# Output of a DFT surrogate for materials that may not exist (not calculations)

compound, space group, case, theory, remark, ionization energy [eV]
ordered Ba₀.₂₅Sr₂.₇₅In₂O₆, C2/m, (0 0 1) face, ML-r²SCAN, -, 4.34
lanthanum copper magnesium sulfide (LaCuMgS₃), Cmcm, (0 1 0) face, ML-r²SCAN, -, 4.56
Mg₂As₂O₇ (magnesium diarsenate), C2/m, (0 0 1) face, ML-r²SCAN+rVV10, -, 8.09
B1 C2 Na1 O6, C2, (0 0 1) face, ML-r²SCAN, -, 6.53
ordered In₀.₅Al₁.₅O₃, R-3, (10-11) face, ML-r²SCAN, -, 6.46
cobalt titanium oxide (Co₂TiO₅), Pnma, (1 0 0) face, ML-r²SCAN, -, 6.27
CaNiSb2O7, P3c1, (01-11) surface, ML-r²SCAN+U, -, 6.24
CdLu2O4, Cmcm, (130) surface, ML-r²SCAN, -, 4.85
ordered Mg₀.₅Zn₀.₅Te₀.₅Se₀.₅, P3m1, (0001) face, ML-r²SCAN, -, 5.72
O5 Pm1 Sc1 Si1, P2₁/c, (1 1 -3) face, ML-r²SCAN, 4f levels left out, 6.55
strontium silver indium telluride (Sr₂AgInTe₅), Cmc2₁, (0 1 0) face, ML-r²SCAN+rVV10, -, 5.06
As1 Os1 P1 Si1, Pnma, (1 0 0) face, ML-r²SCAN, -, 5.16
K₂SO₃ (dipotassium sulfite), Pmna, (0 0 1) face, ML-r²SCAN, -, 4.38
SnMg2As2, P-3m1, (01-11) surface, ML-r²SCAN+rVV10, -, 3.94
zinc beryllium selenide (ZnBeSe₂), Cm, (5 1 0) face, ML-r²SCAN+rVV10, -, 6.12
sodium zinc sulfide (Na₄Zn₃S₅), Pnma, (0 1 0) face, ML-r²SCAN, -, 4.74